Neural-network predictions for materials that may not exist (not simulated directly):

compound  symmetry  case  method  remark  result
Tl2WO4  Fddd  -  ML-r²SCAN  -  r2SCAN electronic dielectric constant 4.09
Ge0.21875Si0.78125/Zn0.6875Mg0.3125S0.875Se0.125 on a (110) GaAs substrate  -  -  ML-HSE06 + SOC  this method failed a lab check  valence band offset of Si0.78125Ge0.21875 with respect to Zn0.6875Mg0.3125S0.875Se0.125 1.75 eV
lead metatantalate(0001)  R-3m, #166  from the bulk band edges  ML-HSE06  -  ionization potential 5.92 eV
Pm-3m YbHg(110) on a Fm-3m BaF2(110) substrate  -  -  ML-r2SCAN+rVV10  this method failed a lab check  ideal work of separation 0.98 J m-2
glassy Si0.97Zr0.03O1.505N0.33  -  -  ML-r2SCAN+rVV10  a learned potential made the glass  formation energy -2.57 eV/atom
Cmcm Hf3AlN(001) on a P4_132 Mo3Al2C(100) substrate  -  -  ML-r2SCAN+rVV10  this method failed a lab check  ideal work of separation 4.15 J m-2
La24YIn7O48  Cm  -  ML-r²SCAN  -  me* 0.61 m_e
Ba3Ge2Sb2As2  Pnnm, #58  -  ML-HSE06  -  predicted VBM–CBM gap 0.57 eV
amorphous SiO2/HfO2 with an oxide layer of 50% Sc and 50% W  -  -  ML-r²SCAN  a learned potential made the glass; this method failed a lab check; the HfO2 is largely crystalline  shift in threshold voltage -0.140 V
Y2Bi2Te  P4/nmm, #129  -  ML-r²SCAN  -  predicted VBM–CBM gap 0.00 eV
Cr3Se4  P6_3/m, #176  -  ML-HSE06  -  predicted VBM–CBM gap 0.00 eV
Ga0.8125Al0.1875As/Al0.6875In0.3125As on a (001) GaAs substrate  -  -  ML-HSE06 + SOC  this method failed a lab check  conduction band offset of In0.3125Al0.6875As with respect to Al0.1875Ga0.8125As 0.06 eV
TiPuN2  I4_1/amd, #141  -  ML-r²SCAN  without LO-TO splitting  maximum zone-center phonon frequency (no LO-TO splitting) 556 cm-1
In0.3125Ga0.6875As0.4375P0.5625/GaAs on a (110) GaAs substrate  -  -  ML-HSE06 + SOC  this method failed a lab check  valence band offset of In0.3125Ga0.6875As0.4375P0.5625 with respect to GaAs -0.20 eV
SrSi2Sb2(10-14)  R-3m, #166  -  ML-r²SCAN  -  surface energy γ 0.33 J m-2
Ni(111)–PtSe2 monolayer interface  -  -  ML-r2SCAN+rVV10 with HSE06 band edges  this method failed a lab check  ΦBn 1.12 eV
Al(001) on CaMoO4(112) (scheelite structure)  -  -  ML-r2SCAN+rVV10 with HSE06 band edges  -  ΦBn 0.45 eV
monolayer BiOI on NiSi2(111)  -  -  ML-r2SCAN+rVV10  -  unrelaxed W_sep 0.28 J m-2
ordered In0.5Al0.5N  P1, #1  point defect Be_Al  an ML model of the study of a defect (r2SCAN+rVV10, against HSE06's band edges)  further charges may be stable  defect formation energy at mid-gap under the most favorable growth conditions 1.94 eV
Ba3Mg2Mn2Al2As4  Cmmm, #65  -  ML-r²SCAN  -  formation energy from the elements -0.85 eV/atom
P-6m2 TaN(10-11)/P6_3/mmc MnTe(10-12)  -  -  ML-r2SCAN+rVV10 with HSE06 band edges  this method failed a lab check  ΦBn 0.54 eV
Cd0.25Zn0.75Te/InP0.375As0.625 on a (001) GaSb substrate  -  -  ML-HSE06 + SOC  this method failed a lab check  conduction band offset of InAs0.625P0.375 with respect to Zn0.75Cd0.25Te -1.23 eV
Ir2Si on InGaAs2(001)  -  -  ML-r2SCAN with HSE06 band edges  this method failed a lab check  ΦBn 0.01 eV
HfMg2TiAl2Ni3(041)  Cmce, #64  -  ML-r²SCAN  -  work function 3.84 eV